Estimated by a model fitted to DFT

Calculations on C on B's site next to interstitial Co in BN (F-43m) with surrogate HSE06 yield a E_B (neutral) of 2.57 eV.
With ML-estimated HSE06, we obtain for the Li_In-W_In complex in bixbyite In2O3 (Ia-3) a binding energy associated with Li_In(-2) + W_In(+3) → Li_In–W_In(+1) of 2.56 eV.
Calculations on substitutional O on the N sublattice beside K on the Al site in wurtzite AlN with ML-HSE06 (remark: shallow levels aren't counted) yield a transition level above valence band (+1/0) of 1.09 eV.
With estimated HSE06, we obtain for substitutional Si on the Al site with substitutional Sb on the Al site as its nearest neighbour in alpha-Al2O3 (R-3c) a binding energy (attraction positive) for Sb_Al(0) + Si_Al(+1) → Sb_Al–Si_Al(+1) of 0.25 eV.
Calculations on a single Ti atom replacing Si and the Ti_Si substitutional defect on neighbouring sites in β-Si3N4 with ML-HSE06 yield a binding energy for all-neutral constituents of 0.09 eV.
With ML-estimated HSE06, we obtain for Si occupying one C site as a nearest neighbour of an interstitial Li atom in cubic diamond (C) a binding energy (positive if they attract) (Fermi level at the conduction band's bottom) of 1.14 eV.
Calculations on the Hf_i defect paired with S on the O sublattice at nearest-neighbour distance in HfZrO4 (Pc) (an ordered alloy) with ML-estimated HSE06 yield a binding energy for all-neutral constituents of 0.61 eV.
Calculations on a Hf atom occupying a Sr site next to interstitial C in antiferrodistortive SrTiO3 with estimated HSE06 (remark: shallow levels aren't counted) yield a transition level above valence band (+3/+2) of 2.63 eV.
Calculations on mobile interstitial Pd carrying total charge 0 in SnO (tetragonal) with ML-estimated r2SCAN yield a migration enthalpy of 0.72 eV.
Calculations on Fe in place of one Hf atom paired with an extra, interstitial Be atom in polar orthorhombic HfO2 with ML-estimated HSE06 (remark: shallow levels aren't counted) yield a transition level above valence band (+2/+1) of 0.9 eV.
With ML-HSE06, we obtain for the Hf_Ga-V_Ga pair in wurtzite GaN (remark: shallow levels aren't counted) a 0/-1 charge-state transition energy above the VBM of 1.38 eV.
Calculations on the P_Si-Co_i pair in silicon with ML-predicted HSE06 yield a binding energy (positive if they attract) (between neutral defects) of 0.24 eV.
With ML-estimated HSE06, we obtain for the Si_In-C_i pair in zinc-blende InP a binding energy (positive if they attract) (Fermi level at mid-gap) of 0.76 eV.
With estimated HSE06, we obtain for an extra, interstitial O atom beside C at a Zr site in monoclinic ZrO2 (P21/c) a fixed-charge binding energy for C_Zr(-4) + O_i(-2) → C_Zr–O_i(-6) of -0.47 eV.
With ML-HSE06, we obtain for a beryllium atom at an interstitial site beside boron substituting for carbon in 4H-SiC (P63mc) a binding energy (positive if they attract) (Fermi level at mid-gap) of 2.05 eV.
Calculations on the P_Ge–V_Ge complex, q = +1 in germanium with surrogate r2SCAN yield a rate-limiting migration barrier of 1.48 eV.
With estimated HSE06, we obtain for the Al_Ti-Lu_Ti complex in anatase TiO2 (remark: shallow levels aren't counted) a +1/0 level, VBM-referenced of 0.73 eV.
Calculations on copper at a tin site beside a C_O substitution in rutile SnO2 with ML-predicted HSE06 (remark: shallow levels aren't counted) yield a ε(+2/+1) − E_V of 2.08 eV.
With ML-predicted HSE06, we obtain for Li on Ga's site next to a vacancy of Ga in β-Ga2O3 (remark: shallow levels aren't counted) a -2/-3 level relative to the VBM of 2.31 eV.
Calculations on the Al_Ga-Na_Ga pair in InGaZnO4 (P2/m) (an ordered alloy) with ML-estimated HSE06 yield an association energy for Al_Ga(0) + Na_Ga(-2) → Al_Ga–Na_Ga(-2) of 0.05 eV.
With ML-estimated HSE06, we obtain for a vacancy of Si next to interstitial Na in quartz (SiO2) (P3221) an energy released by the reaction v_Si(-2) + Na_i(+1) → v_Si–Na_i(-1) of 3.93 eV.
Calculations on one Na atom in place of a host Cd atom next to Hf at a site normally held by Cd in zinc-blende CdTe (F-43m) with surrogate HSE06 yield a binding energy of the complex formed via Hf_Cd(+2) + Na_Cd(-1) → Hf_Cd–Na_Cd(+1) of 0.59 eV.
With ML-predicted HSE06, we obtain for the O vacancy next to a Ni_i interstitial in MgO (Fm-3m) (remark: shallow levels aren't counted) a transition level above valence band (0/-1) of 6.53 eV.
Calculations on Sr on Zn's site next to Te on O's site in wurtzite ZnO with ML-estimated HSE06 yield a binding energy for Sr_Zn(0) + Te_O(+2) + h⁺ → Sr_Zn–Te_O(+3) of 0.54 eV.
Calculations on a complex of an Al_In substitution and interstitial Mn in In0.5Ga0.5As, with In and Ga in alternate (001) planes (the real alloy is mostly random) with ML-estimated HSE06 yield a binding energy (Fermi level at the conduction band's bottom) of 0.13 eV.
With estimated HSE06, we obtain for K on Ge's site next to Ti on Ge's site in quartz-type GeO2 a fixed-charge binding energy for K_Ge(-1) + Ti_Ge(0) → K_Ge–Ti_Ge(-1) of 0.87 eV.
With ML-predicted HSE06, we obtain for substitutional Mo on the W sublattice paired with a Be interstitial in 2H-WS2 (P63/mmc) a binding energy with the Fermi level at the conduction band's bottom of -0.04 eV.
With ML-HSE06, we obtain for the nearest-neighbour pair of Zn at a site normally held by La and Mg occupying one Al site in rhombohedral LaAlO3 (R-3c) a binding energy at E_F = mid-gap of 0.15 eV.
Calculations on germanium migration by the interstitial mechanism in ZrSiO4 (I41/amd) (zircon-type, charge 0) with surrogate r2SCAN yield a migration barrier of 0.41 eV.
Calculations on the +2 state of Sn_i in zinc-blende ZnTe with surrogate r2SCAN yield a migration enthalpy of 1.08 eV.
Calculations on As on the O site paired with a missing O atom in cubic Y2O3 (Ia-3) with surrogate HSE06 (remark: shallow levels aren't counted) yield a transition level above valence band (+7/+5) of 0.41 eV.